Approximate values from a learned model for materials that may not exist (not calculations):

According to ML-r²SCAN, Ca8 Ir1 Mg3 Zn4 (space group R3̄m) has a hyperbolic spectral bandwidth Δ(ħω) of 0.00 eV.
According to ML-r²SCAN, F7 Fr3 Ge1 (space group P4/mbm) has a 11 component of the elastic stiffness tensor in Voigt notation of 45 GPa.
According to ML-r²SCAN, indium hydroxide (space group P2₁2₁2₁) has a highest LO phonon frequency at Γ of 3435 1/cm.
At the ML-r2SCAN with spin–orbit coupling level, Bi1 La1 Rb4 S8 Y2 (space group P1̄) shows a spin splitting of the conduction band of 0 meV.